Q: What does ML-r²SCAN give for BaSrNi4B4O12 (space group C2/m)?
A: The hole mass is 4.3 m_e.

Q: What does ML-r²SCAN+rVV10 give for Sn<sub>2</sub>Ba<sub>3</sub> (space group P4<sub>3</sub>2<sub>1</sub>2, No. 96)?
A: The hole mass is 1.74 m_e.

Task: estimate the ML-r²SCAN+rVV10 result for Pb<sub>2</sub>Mg<sub>2</sub>Ca<sub>2</sub>SrBaCl<sub>16</sub> (space group P-1, No. 2).
Answer: hole mass 4.3 m_e

Task: estimate the ML-r²SCAN result for HfMgGe<sub>2</sub>O<sub>7</sub> (space group C2, No. 5).
Answer: hole mass 3.10 m_e

Q: What does ML-r²SCAN give for BiLaSbTe<sub>2</sub>Se<sub>2</sub>O<sub>9</sub> (space group P-1, No. 2)?
A: The hole mass is 4.4 m_e.

Task: estimate the ML-HSE06 with spin–orbit coupling result for SnBi<sub>4</sub>Se<sub>7</sub> (space group P-3m1, No. 164).
Answer: hole mass 0.41 m_e

Q: What does ML-r²SCAN, averaged at 300 K, over all directions give for K4Y2Al2Se7S5 (space group Cm)?
A: The mean hole mass is 1.32 mₑ.

Task: estimate the ML-r²SCAN result for SiTe<sub>8</sub>Se<sub>7</sub>O<sub>32</sub> (space group P1, No. 1).
Answer: hole mass 5.3 m_e

Task: estimate the ML-r²SCAN+rVV10 result for BaGeAs<sub>2</sub> (space group I-42d, No. 122).
Answer: hole mass 0.293 m_e

Task: estimate the ML-r²SCAN+rVV10 result for AuRbCs<sub>2</sub>O<sub>2</sub> (space group P4<sub>2</sub>/mnm, No. 136).
Answer: hole mass 3.8 m_e

Task: estimate the ML-r²SCAN+U result for Sb<sub>5</sub>O<sub>12</sub> (space group P1, No. 1).
Answer: hole mass 8.0 m_e

Task: estimate the ML-r²SCAN+rVV10 result for HgAgOBr (space group P2/m, No. 10).
Answer: hole mass 1.34 m_e